# Approximate values from a learned model

Ag$_{2}$AsO$_{4}$ (Pc); ML-HSE06 hybrid DFT; predicted band gap E$_{g}$ 1.11 eV
Sn (Im-3m), isolated Y solute atom; ML-r2SCAN meta-GGA; enthalpy of dissolution of the solute from its elemental form -1.23 eV
YScO3/SrTiO3 on PbZr0.25Ti0.75O3(001); an ML model of a dielectric-dependent hybrid + SOC (remark: this method failed a lab check); barrier height for holes going from YScO$_{3}$ to SrTiO$_{3}$ -0.29 eV
CdCu$_{2}$SiTe$_{2}$S$_{2}$ (Fmm2), $\mathrm{As_{S}}$ center; ML-r2SCAN with HSE06 band edges (remark: further charges may be stable); ε(+/0) − E$_{v}$ 0.05 eV